Surrogate-model predictions

Crystal	Symmetry	System	Functional	Remark	Result
β-Si3N4	P63/m	Ga_N-Si_N complex	ML-estimated HSE06	shallow levels aren't counted	transition level above valence band (-2/-3) 5.24 eV
sinoite (Si2N2O)	-	substitutional B on the Si site and the Cl_N substitutional defect on neighbouring sites	ML-HSE06	shallow levels aren't counted	transition level above valence band (+1/-1) 4.7 eV
wurtzite GaN	-	Si on Ga's site next to a vacancy of Ga	ML-HSE06	shallow levels aren't counted	+1/0 level, VBM-referenced 0.96 eV
alpha-quartz SiO2	P3221	Nb_Si-Sn_Si complex	surrogate HSE06	shallow levels aren't counted	+1/0 ionization level above the VBM 4.39 eV
m-ZrO2	-	La on Zr's site next to interstitial Li	ML-HSE06	shallow levels aren't counted	ε(+1/0) − E_V 0.6 eV
4H-SiC	P63mc	complex of an Ag atom occupying a Si site and a C interstitial	ML-predicted HSE06	shallow levels aren't counted	transition level above valence band (-1/-2) 2.51 eV
Hf0.5Zr0.5O2 in hafnia's polar orthorhombic form, with Hf and Zr in alternate (001) planes	-	Ga on the Zr sublattice directly beside an interstitial H atom	ML-predicted HSE06	shallow levels aren't counted	transition level above valence band (0/-2) 4.23 eV
fluorite CaF2	-	Hf_Ca-H_i pair	surrogate HSE06	shallow levels aren't counted	0/-1 ionization level above the VBM 8.71 eV
zinc-blende SiGe	-	H interstitial next to a Na interstitial, an ordered alloy	estimated HSE06	shallow levels aren't counted	+2/0 ionization level above the VBM 0.03 eV
c-Si	-	complex of Sr substituting for Si and a Li interstitial	surrogate HSE06	shallow levels aren't counted	transition level above valence band (0/-1) 0.66 eV
hafnon (HfSiO4)	-	zirconium substituting for silicon paired with a chlorine atom at an interstitial site	ML-predicted HSE06	shallow levels aren't counted	transition level for +2/+1 relative to the VBM 0.6 eV
α-Al2O3	-	Ga_Al-Cl_i complex	surrogate HSE06	shallow levels aren't counted	location of ε(0/-1) above the valence band edge 4.43 eV
rutile SnO2	P42/mnm	F interstitial and Zn substituting for Sn side by side	ML-predicted HSE06	shallow levels aren't counted	+2/+1 ionization level above the VBM 0.03 eV
wurtzite AlN	P63mc	N_i defect as a nearest neighbour of W substituting for Al	estimated HSE06	shallow levels aren't counted	energy of the -2/-3 transition above the valence band top 5.5 eV
β-Ga2O3	C2/m	nearest-neighbor pair of the O vacancy and a La_Ga substitution	ML-estimated HSE06	shallow levels aren't counted	transition level above valence band (+2/0) 3.02 eV
rhombohedral LaAlO3	R-3c	nearest-neighbour configuration of substitutional Mg on the Al site and the As-on-Al substitution	ML-predicted HSE06	shallow levels aren't counted	ε(+2/+1) above the valence band maximum 0.08 eV
monoclinic HfO2	P21/c	B replacing a Hf atom next to substitutional F on the O sublattice	ML-HSE06	shallow levels aren't counted	position of the -1/-2 level above the VBM 5.17 eV
rutile GeO2	-	C_O-Si_Ge complex	estimated HSE06	shallow levels aren't counted	transition level above valence band (+6/+4) 0.73 eV
molybdenite (MoS2)	P63/mmc	B on Mo's site next to Br on S's site	estimated HSE06	shallow levels aren't counted	position of the 0/-1 level above the VBM 0.25 eV
zinc-blende InP	F-43m	C on P's site next to Ta on In's site	surrogate HSE06	shallow levels aren't counted	thermodynamic +1/0 level above the valence band 1.31 eV
hexagonal La2O3	-	interstitial Co directly beside Na occupying one La site	ML-estimated HSE06	shallow levels aren't counted	-2/-3 ionization level above the VBM 5.04 eV
zinc-blende GaAs	-	nearest-neighbor pair of an Y atom occupying a Ga site and C replacing a Ga atom	ML-predicted HSE06	shallow levels aren't counted	transition level above valence band (0/-1) 1.23 eV
h-BN	P63/mmc	complex of a Ca_B substitution and a Cl_N substitution	estimated HSE06	shallow levels aren't counted	0/-1 charge-state transition energy above the VBM 4.85 eV
bixbyite In2O3	Ia-3	complex of Zn in place of one In atom and a Cl interstitial	ML-estimated HSE06	shallow levels aren't counted	thermodynamic charge transition level (+1/0) from the valence band 0.5 eV
bulk 2H-WS2	-	complex of magnesium at a tungsten site and a nitrogen atom occupying a sulfur site	surrogate HSE06	shallow levels aren't counted	transition level above valence band (0/-1) 0.24 eV
germanium	-	P on the Ge site next to an extra, interstitial Na atom	ML-predicted HSE06	shallow levels aren't counted	+2/0 charge-state transition energy above the VBM 0.52 eV
InGaZnO4	P2/m	Lu on Ga's site next to O on Ga's site, an ordered alloy	ML-HSE06	shallow levels aren't counted	transition level above valence band (+2/+1) 0.49 eV
ZnTe	F-43m	N on Te's site next to interstitial vanadium (V, which isn't a vacancy)	ML-predicted HSE06	shallow levels aren't counted	transition level above valence band (+1/0) 0.81 eV
wurtzite ZnO	-	first-neighbour pair formed by one Cu atom in an interstitial position and interstitial Li	ML-HSE06	shallow levels aren't counted	+3/+2 level, VBM-referenced 0.38 eV